compound & symmetry & theory & vibrational free energy (100 K) [meV/atom] \\
\hline
MgZrBiN₁₁ & P4̄ & ML-r²SCAN & 90.1 \\
HgGa₂Te₂Se₂ & P1 & ML-r²SCAN+rVV10 & 15.1 \\
Ni₂V₂O₇ & Fdd2 & ML-r²SCAN & 70.9 \\
MgMoO₄ & P2/c & ML-r²SCAN & 74.4 \\
BaMgGe & Pnma & ML-r²SCAN & 17.7 \\
TiNiB₂ & Pnma & ML-r²SCAN & 78.4 \\
GeAlSe & P2₁/m & ML-r²SCAN+rVV10 & 33.8 \\
Ni₅Si₂ & P4₁2₁2 & ML-r²SCAN & 41.8 \\
CsPt2S3 & R-3m & ML-r²SCAN & 31.1 \\
RbCd4As3 & P4/mmm & ML-r²SCAN & 8.4 \\
BaCuH₃ & Cmc2₁ & ML-r²SCAN & 107.6 \\
ScP₃O₉ & Cc & ML-r²SCAN & 98.5 \\
NaCaSe2N2 & P-1 & ML-r²SCAN & 48.0 \\
Sr6TiTl2Sn3O12 & P1 & ML-r²SCAN+U & 42.0 \\
ScZn₆As₆Rh₄ & I4̄ & ML-r²SCAN & 23.6 \\
Ru3Si & P63/mmc & ML-r²SCAN & 34.7 \\
SrP₄ & Pnnm & ML-r²SCAN & 41.0 \\
MnSiO₃ & P1̄ & ML-r²SCAN+U & 82.9 \\
Ca₂Gd(CO₃)₂Cl₃ & Pbcn & ML-r²SCAN & 78.0 \\
U3Pt3Sb4 & I-43d & ML-r²SCAN & 10.9 \\
LiYS₂ & R3̄m & ML-r²SCAN & 34.0 \\
FeTe₂ & Pnnm & ML-r²SCAN & 29.4 \\
CaZnRh₃ & I4̄m2 & ML-r²SCAN & 22.6 \\
BaBi₃In₃TiO₁₂ & R3 & ML-r²SCAN+U & 50.3 \\